Estimated by a model fitted to DFT

- film of Sc₂C(0001) (P-3m1) on NaH(100) (Fm-3m): ML-r2SCAN+rVV10 (remark: this method failed a lab check: work of separation) W_sep 1 J m-2
- film of Ta₂Si(101) (I4/mcm) on CuGaO₂(01-12) (R-3m): ML-r2SCAN+rVV10 (remark: this method failed a lab check: work of separation) W_sep 1.7 J m-2
- film of YPt₂(100) (Fd-3m) on CuInTe₂(001) (I-42d): ML-r2SCAN+rVV10 (remark: this method failed a lab check: work of separation) W_sep 2.3 J m-2
- film of Nb(100) (Im-3m) on LaS(100) (Fm-3m): ML-r2SCAN+rVV10 W_sep 1.9 J m-2
- film of Co₂MnSi(110) (Fm-3m) on Ag₂GeS₃(100) (Cmc2₁): ML-r2SCAN+rVV10 (remark: this method failed a lab check: work of separation) W_sep 1.6 J m-2
- film of Pt₂B(0001) (P6₃/mmc) on Ni₂In₃(0001) (P-3m1): ML-r2SCAN+rVV10 W_sep 3 J m-2
- film of TaRu(101) (P4/mmm) on WSi₂(001) (I4/mmm): ML-r2SCAN+rVV10 W_sep 4.4 J m-2
- film of Nb₂AlC(0001) (P6₃/mmc) on Tb(10-11) (P6₃/mmc): ML-r2SCAN+rVV10 W_sep 3 J m-2
- film of InI(001) (Cmcm) on SrCaGe(101) (Pnma): ML-r2SCAN+rVV10 W_sep 1.1 J m-2
- Pnnm Ti2Se(110) on Im-3m Mo(110): ML-r2SCAN+rVV10 W_sep 3.7 J m-2
- P-62m TaN(10-10) on R-3m MgCN2(11-20): ML-r2SCAN+rVV10 (remark: this method failed a lab check: work of separation) W_sep 2.5 J m-2
- film of PtAl(110) (P2₁3) on SrTiO₃(110) (Pm-3m): ML-r2SCAN+rVV10 (remark: this method failed a lab check: work of separation) W_sep 1.5 J m-2